Estimates, from a fitted model

For each compound: ML-estimated hardness [HV]; ML-estimated formation energy [eV/atom]
Tb$_{3.1}$Ca$_{1.9}$Ge$_{4}$, 430 -0.89
NbCo$_{3}$, 781 -0.15
Zr2Al0.94Ga0.06C, 544 -0.78
Lu$_{3}$InO$_{6}$, 1100 -3.40
C$_{3}$HfMoZr, 2200 -0.78
Er$_{0.02}$Dy$_{0.98}$ (space group P6$_{3}$/mmc), 47 -0.06
Pt$_{5}$SiB$_{2}$ (space group I4/mcm), 800 -0.39
MnB$_{12}$, 3100 -0.14